Machine-learning estimates, not calculations

Task: estimate the ML-r²SCAN+rVV10 result for rhombohedral Sb(0001) on trigonal BaMg$_{2}$Bi$_{2}$(0001) (remark: this method failed a lab check: work of separation).
Answer: work of separation W$_{sep}$ 0.39 J/m2

Q: What does ML-r²SCAN+rVV10 give for the interface between Ag(111) and Nb-terminated Nb$_{2}$AlC(0001) (remark: this method has passed no lab check, and failed one on pairs that react)?
A: The work of separation W$_{sep}$ is 3.28 J/m2.

Task: estimate the ML-r²SCAN+rVV10 result for the interface between Pd(111) and Li$_{2}$O(110) (remark: this method failed a lab check: a work of adhesion's change between two substrates).
Answer: work of separation W$_{sep}$ 1.39 J/m2

Q: What does ML-r²SCAN+rVV10 give for rhombohedral Bi$_{3}$Se$_{4}$(0001) on cubic GaP(110) (remark: this method failed a lab check: work of separation)?
A: The work of separation W$_{sep}$ is 0.71 J/m2.

Q: What does ML-r²SCAN+rVV10 give for orthorhombic AlTaO$_{4}$(010) on cubic MgSe$_{2}$(100)?
A: The work of separation W$_{sep}$ is 0.98 J/m2.

Task: estimate the ML-r²SCAN+rVV10 result for α-Co$_{2}$Si(001) on hexagonal Ti$_{3}$Se$_{4}$(10-10).
Answer: work of separation W$_{sep}$ 2.45 J/m2

Task: estimate the ML-r²SCAN+rVV10 result for tetragonal Co$_{2}$B(101) on cubic LuMg(100).
Answer: work of separation W$_{sep}$ 3.71 J/m2

Task: estimate the ML-r²SCAN+rVV10 result for Cmcm ScSi(111) on Pm-3m TbHg(100).
Answer: work of separation W$_{sep}$ 2.37 J/m2

Q: What does ML-r²SCAN+rVV10 give for B2 NdCd(110) on cubic BAs(110) (remark: this method failed a lab check: work of separation)?
A: The work of separation W$_{sep}$ is 1.99 J/m2.

Q: What does ML-r²SCAN+rVV10 give for hexagonal HfB$_{2}$(11-20) on tetragonal Sr$_{4}$P$_{2}$O(001) (remark: this method failed a lab check: work of separation)?
A: The work of separation W$_{sep}$ is 1.6 J/m2.

Q: What does ML-r²SCAN+rVV10 give for Pm-3m CsCl(100) on R-3m NaErS2(10-14)?
A: The work of separation W$_{sep}$ is 0.4 J/m2.

Q: What does ML-r²SCAN+rVV10 give for cubic Ti$_{2}$C(100) on orthorhombic Ag$_{3}$Sn(001)?
A: The work of separation W$_{sep}$ is 2.31 J/m2.

Q: What does ML-r²SCAN+rVV10 give for orthorhombic Ag$_{3}$PS$_{4}$(010) on tetragonal AcOBr(001)?
A: The work of separation W$_{sep}$ is 0.24 J/m2.

Q: What does ML-r²SCAN+rVV10 give for face-centered cubic Pd(100) on rhombohedral HgIn(01-12)?
A: The work of separation W$_{sep}$ is 3.18 J/m2.

Task: estimate the ML-r²SCAN+rVV10 result for cubic LiBr(100) on trigonal SnS$_{2}$(0001).
Answer: work of separation W$_{sep}$ 0.17 J/m2

Q: What does ML-r²SCAN+rVV10 give for D0a Cu$_{3}$Al(021) on tetragonal CoSn$_{2}$(100)?
A: The work of separation W$_{sep}$ is 1.83 J/m2.

Q: What does ML-r²SCAN+rVV10 give for monoclinic Ta$_{6}$S(10-1) on cubic CdS(110) (remark: this method failed a lab check: work of separation)?
A: The work of separation W$_{sep}$ is 1.76 J/m2.

Task: estimate the ML-r²SCAN+rVV10 result for cubic Co$_{2}$MnGa(100) on tetragonal Sr$_{3}$Ti$_{2}$O$_{7}$(001) (remark: this method failed a lab check: work of separation).
Answer: work of separation W$_{sep}$ 1.68 J/m2

Q: What does ML-r²SCAN+rVV10 give for CrB-type TaB(111) on tetragonal Mn$_{2}$Au(001)?
A: The work of separation W$_{sep}$ is 3.93 J/m2.

Task: estimate the ML-r²SCAN+rVV10 result for orthorhombic IrSi(010) on vacancy-ordered double perovskite Cs$_{2}$ZrCl$_{6}$(111) (remark: this method failed a lab check: work of separation).
Answer: work of separation W$_{sep}$ 0.37 J/m2

Q: What does ML-r²SCAN+rVV10 give for Pnma Ir2Si(001) on Pnma CaTiO3(001) (remark: this method failed a lab check: work of separation)?
A: The work of separation W$_{sep}$ is 1.88 J/m2.

Q: What does ML-r²SCAN+rVV10 give for cubic Ir(110) on α-Ti$_{2}$Se(010)?
A: The work of separation W$_{sep}$ is 5.13 J/m2.

Q: What does ML-r²SCAN+rVV10 give for L12 Ni$_{3}$Si(110) on tetragonal Sr$_{4}$P$_{2}$O(101) (remark: this method failed a lab check: work of separation)?
A: The work of separation W$_{sep}$ is 2.18 J/m2.

Q: What does ML-r²SCAN+rVV10 give for hexagonal Co(10-10) on hexagonal Nb$_{2}$GaC(0001)?
A: The work of separation W$_{sep}$ is 4.77 J/m2.

Q: What does ML-r²SCAN+rVV10 give for rhombohedral B$_{6}$P(10-11) on monoclinic InTaO$_{4}$(010)?
A: The work of separation W$_{sep}$ is 2.11 J/m2.

Q: What does ML-r²SCAN+rVV10 give for cubic RbAu(110) on cubic CdS(110)?
A: The work of separation W$_{sep}$ is 0.67 J/m2.

Q: What does ML-r²SCAN+rVV10 give for orthorhombic Ru$_{5}$Si$_{3}$(010) on tetragonal AgAuF$_{4}$(110) (remark: this method failed a lab check: work of separation)?
A: The work of separation W$_{sep}$ is 2.59 J/m2.

Task: estimate the ML-r²SCAN+rVV10 result for tetragonal HgCdTe$_{2}$(112) [zincblende (110)] on cubic GaN(110).
Answer: work of separation W$_{sep}$ 0.82 J/m2

Task: estimate the ML-r²SCAN+rVV10 result for L12 NbRh$_{3}$(100) on orthorhombic SrBi$_{2}$Ta$_{2}$O$_{9}$(100) (remark: this method failed a lab check: work of separation).
Answer: work of separation W$_{sep}$ 3.09 J/m2

Task: estimate the ML-r²SCAN+rVV10 result for rhombohedral NaTmS$_{2}$(10-14) on cubic CsPbCl$_{3}$(100).
Answer: work of separation W$_{sep}$ 0.68 J/m2

Q: What does ML-r²SCAN+rVV10 give for orthorhombic ScSi(010) on hexagonal CuS(0001)?
A: The work of separation W$_{sep}$ is 2.43 J/m2.

Q: What does ML-r²SCAN+rVV10 give for hexagonal Tc(0001) on CaCu5-type ThIr$_{5}$(0001)?
A: The work of separation W$_{sep}$ is 5.7 J/m2.